Estimated by a model fitted to DFT

compound & functional & work of separation [J m⁻²] \\
\hline
Fe(111) grown on Ta2AlC(0001) & ML-predicted r²SCAN+rVV10 & 4.6 \\
Pnma Mg2SiO4(100) on P42/mnm SnO2(101) & ML-predicted r²SCAN+rVV10 & 2 \\